ZnAlGaSe2S2 [C2] by ML-DFT-r2SCAN → estimated hydrostatic deformation potential of the gap (dE_g/dlnV) -3.86 eV
YZr$_2$Pt$_2$ [Cmcm, orthorhombic] by ML-DFT-r2SCAN → VLT (10 nm film) 26.9 %
NaCd$_2$AlS$_4$ [I-42m, tetragonal] by ML-r2SCAN shifted to the HSE06 gap → estimated offset of the absorption onset above the band gap 0.097 eV
α-Zr$_2$N$_2$S by ML-DFT-r2SCAN → C$_{12}$ 134 GPa